Estimated by a model fitted to DFT

Task: estimate the ML-HSE06 result for a nearest-neighbor pair of W on the Hf site and a W atom occupying a Hf site in monoclinic HfO2 (remark: shallow levels aren't counted).
Answer: E_C − ε(-2/-3) 0.18 eV

Q: What does ML-estimated HSE06 give for a complex of magnesium in place of one silicon atom and antimony in place of one carbon atom in 4H-SiC (remark: shallow levels aren't counted)?
A: The depth of the 0/-1 level below the CBM is 1.61 eV.

Task: estimate the ML-predicted HSE06 result for F on O's site next to Na on Al's site in α-Al2O3 (remark: shallow levels aren't counted).
Answer: 0/-1 transition level relative to the CBM (downward) 6.95 eV

Task: estimate the surrogate HSE06 result for a complex of a Pd_Si substitution and a vacant Si site in diamond cubic Si (remark: shallow levels aren't counted).
Answer: -1/-2 transition level relative to the CBM (downward) 0.32 eV